At the ML-DFT-r2SCAN level, Tm$_{3}$AlO$_{6}$ (P$\bar{6}$2m) (remark: 4f levels left out) shows a predicted bandgap energy of 4.33 eV.
According to ML-DFT-r2SCAN, Ca$_{2}$Pd$_{4}$Bi$_{3}$P (P$\bar{4}$m2) has a predicted bandgap energy of 0.00 eV.
According to ML-rev-vdW-DF2, Cs$_{2}$SrPb(CO$_{3}$)$_{2}$F$_{2}$ (Pmm2) has a predicted bandgap energy of 3.52 eV.
At the ML-DFT-r2SCAN level, W$_{2}$O$_{3}$I$_{4}$ (C2/m) shows a predicted bandgap energy of 0.00 eV.